{"compound": "Zr4Y5Sn", "space_group": "P4/mmm", "method": "ML-r2SCAN", "rms Fermi velocity [×10⁵ m/s]": 2.87}
{"compound": "MgAg", "space_group": "Cm", "method": "ML-r2SCAN", "rms Fermi velocity [×10⁵ m/s]": 11.6}
{"compound": "Sr2TaMo", "space_group": "P4/nmm", "method": "ML-r2SCAN", "rms Fermi velocity [×10⁵ m/s]": 3.86}
{"compound": "VWSi3", "space_group": "Cmcm", "method": "ML-r2SCAN", "rms Fermi velocity [×10⁵ m/s]": 3.46}
{"compound": "Y2AuPt2", "space_group": "Immm", "method": "ML-r2SCAN", "rms Fermi velocity [×10⁵ m/s]": 5.21}
{"compound": "Zr12Ga3Co4Ru3O2", "space_group": "R-3m", "method": "ML-r2SCAN", "rms Fermi velocity [×10⁵ m/s]": 1.89}
{"compound": "BiZnPd6Sr2", "space_group": "C2/m", "method": "ML-r2SCAN", "rms Fermi velocity [×10⁵ m/s]": 4.38}
{"compound": "RhPt14Co16Mg7Cl2", "space_group": "Pca21", "method": "ML-r2SCAN", "rms Fermi velocity [×10⁵ m/s]": 3.38}
{"compound": "Zn5Pt2Co", "space_group": "P2/c", "method": "ML-r2SCAN", "rms Fermi velocity [×10⁵ m/s]": 5.86}
{"compound": "Al7IrSc2Ge4", "space_group": "P-421m", "method": "ML-r2SCAN", "rms Fermi velocity [×10⁵ m/s]": 4.21}
{"compound": "GaY6Te3Se2", "space_group": "C2/m", "method": "ML-r2SCAN+rVV10", "rms Fermi velocity [×10⁵ m/s]": 5.78}
{"compound": "Zr3Co4V", "space_group": "I4/mmm", "method": "ML-r2SCAN", "rms Fermi velocity [×10⁵ m/s]": 3.86}
{"compound": "Ru2Al5", "space_group": "C2/m", "method": "ML-r2SCAN", "rms Fermi velocity [×10⁵ m/s]": 4.42}
{"compound": "MnRuGe4", "space_group": "I4/mcm", "method": "ML-r2SCAN", "rms Fermi velocity [×10⁵ m/s]": 3.18}
{"compound": "Fe2Pd3In", "space_group": "Cmmm", "method": "ML-r2SCAN", "rms Fermi velocity [×10⁵ m/s]": 5.13}
{"compound": "Sn6Eu5Li6As3", "space_group": "Immm", "method": "ML-r2SCAN", "rms Fermi velocity [×10⁵ m/s]": 2.45}
{"compound": "Co8Si2B3", "space_group": "Pmmn", "method": "ML-r2SCAN", "rms Fermi velocity [×10⁵ m/s]": 1.91}
{"compound": "SnPtDy", "space_group": "P-62m", "method": "ML-r2SCAN", "rms Fermi velocity [×10⁵ m/s]": 5.10}
{"compound": "Bi12Zr4Na2S15", "space_group": "P3m1", "method": "ML-r2SCAN+rVV10", "rms Fermi velocity [×10⁵ m/s]": 5.55}
{"compound": "GaCu3Te4", "space_group": "I-42m", "method": "ML-r2SCAN+rVV10", "rms Fermi velocity [×10⁵ m/s]": 5.09}
{"compound": "Ag5MgSr", "space_group": "C2/m", "method": "ML-r2SCAN", "rms Fermi velocity [×10⁵ m/s]": 8.1}
{"compound": "LaLuV3Ni4O", "space_group": "Pmn21", "method": "ML-r2SCAN", "rms Fermi velocity [×10⁵ m/s]": 1.72}
{"compound": "CaFeRuSn2", "space_group": "I-4m2", "method": "ML-r2SCAN", "rms Fermi velocity [×10⁵ m/s]": 3.78}
{"compound": "GaPt2Si4", "space_group": "R-3m", "method": "ML-r2SCAN", "rms Fermi velocity [×10⁵ m/s]": 9.0}